Predictions of a model fitted to DFT for real and hypothetical materials (not simulated directly)

Crystal  Symmetry  System  Theory  Remark  Result
film of ZrGeO4 (001) on Ba2ZrO4 (001), fit 2  -  -  ML-r2SCAN+rVV10  this method failed a lab check  work of separation 0.93 J/m²
monolayer MoS2 on AuIn2(111)  -  -  ML-r2SCAN+rVV10  -  unrelaxed work of separation 0.47 J/m²
YAlAs2  Amm2, #38  (011) face  ML-DFT (r2SCAN)  -  surface energy 0.75 J/m²
amorphous La0.75Y0.25O1.5  -  -  ML-r2SCAN+rVV10  a learned potential made the glass  Young's modulus 81 GPa